Output of a DFT surrogate for materials that may not exist.

When glassy SiO2–Al2O3–La2O3 (64.9 mol% SiO2, 25.7 mol% Al2O3, 9.5 mol% La2O3) is calculated with ML-r2SCAN meta-GGA (remark: a learned potential made the glass), the formation energy is -3.12 eV/atom.